# A fitted model's guesses for materials that may not exist

When K$_{2}$C$_{6}$O$_{4}$Cl$_{2}$·2H$_{2}$O (P2$_{1}$/c, No. 14) is calculated with ML-r2SCAN and r2SCAN+rVV10, the static permittivity is 5.62. When Cs$_{2}$Te (Pnma, No. 62) is calculated with ML-r2SCAN and r2SCAN+rVV10, the static permittivity is 8.3. We ran ML-r2SCAN meta-GGA on BaZnOSe (Cmcm) and found that its static permittivity is 17.3. When KLaMgTeO6 (R3) is calculated with ML-r2SCAN+U, with HSE06's ε∞, the static permittivity is 14.6. We ran ML-r2SCAN and PBEsol+U on ordered Mg$_{0.5}$Hg$_{0.5}$S (P3m1, No. 156) and found that its static permittivity is 12.0. When MgN$_{4}$Re$_{2}$ (P6$_{3}$/mmc, No. 194) is calculated with ML-r2SCAN meta-GGA, the static permittivity is 15.5. When LaO$_{3}$Tm (P6$_{3}$/mmc, No. 194) is calculated with ML-r2SCAN meta-GGA, the static permittivity is 23.5. We ran ML-r2SCAN meta-GGA on KNaO$_{3}$Ti (C2/c, No. 15) and found that its static permittivity is 10.1. We ran ML-r2SCAN+U and HSE06 on F$_{16}$O$_{13}$Si$_{6}$Te$_{4}$V$_{7}$ (Cm, No. 8) and found that its static permittivity is 8.5. We ran ML-r2SCAN meta-GGA on TlHPO3 (P21/c) and found that its static permittivity is 14.2. When CaNb$_{2}$O$_{6}$ (Amm2, No. 38) is calculated with ML-r2SCANh, the static permittivity is 83. We ran ML-r2SCAN meta-GGA on GdO$_{6}$Ra$_{2}$Sb (C2/m, No. 12) and found that its static permittivity is 22.1. When ordered In$_{0.4}$Al$_{0.6}$P (Imm2, No. 44) is calculated with ML-r2SCANh, the static permittivity is 10.2. When InK$_{3}$Sb$_{2}$ (P2$_{1}$/c, No. 14) is calculated with ML-r2SCAN meta-GGA, the static permittivity is 11.7. We ran ML-PBE0 on Hf9Al8Si9O48 (Pna21) and found that its static permittivity is 10.0. We ran ML-r2SCAN and r2SCAN+rVV10 on BaSrTiSnS5 (P21/c) and found that its static permittivity is 16.2. When Ag$_{3}$F$_{3}$MoO$_{3}$ (R3, No. 146) is calculated with ML-r2SCAN meta-GGA, the static permittivity is 13.9. We ran ML-r2SCAN and r2SCAN+rVV10 on Ag$_{2}$Cl$_{6}$Pt (Fm$\bar{3}$m, No. 225) and found that its static permittivity is 7.5. When Ag$_{2}$Mg$_{3}$S$_{4}$ (Ima2, No. 46) is calculated with ML-r2SCAN and r2SCAN+rVV10, the static permittivity is 8.6. When La$_{2}$NiO$_{5}$ (P2$_{1}$/c, No. 14) is calculated with ML-r2SCAN meta-GGA, the static permittivity is 20.8. We ran ML-r2SCAN meta-GGA on Ba3CaSi2 (Pmc21) and found that its static permittivity is 32.6. When AsO$_{5}$P (C2/c, No. 15) is calculated with ML-r2SCAN+rVV10, the static permittivity is 8.2. When LaO$_{4}$V (I4$_{1}$/amd, No. 141) is calculated with ML-r2SCAN meta-GGA, the static permittivity is 11.9. We ran ML-PBEsol+U on Ge$_{2}$O$_{8}$TaV (R$\bar{3}$c, No. 167) and found that its static permittivity is 18.4. When La$_{6}$NdO$_{12}$Tl (Ia$\bar{3}$, No. 206) is calculated with ML-r2SCAN meta-GGA, the static permittivity is 18.3. When RbGe3As3 (Pnma) is calculated with ML-r2SCAN meta-GGA, the static permittivity is 12.6. We ran ML-r2SCAN+U and HSE06 on NaNiO$_{6}$ScW (P2$_{1}$, No. 4) and found that its static permittivity is 16.4. We ran ML-r2SCAN meta-GGA on CsYF4 (Pnma) and found that its static permittivity is 8.3. We ran ML-PBEsol+U on La$_{2}$MgO$_{4}$ (Cmce, No. 64) and found that its static permittivity is 39.4. We ran ML-r2SCAN and HSE06 on BaMnS$_{5}$Y$_{2}$ (I4/mcm, No. 140) and found that its static permittivity is 20.2. When ordered K$_{2}$Mg$_{1.5}$Zn$_{0.5}$CO$_{5}$ (Cm, No. 8) is calculated with ML-r2SCAN and PBEsol+U, the static permittivity is 7.1. When GdFeO3 (Pnma) is calculated with ML-r2SCAN+U, with HSE06's ε∞, the static permittivity is 25.5.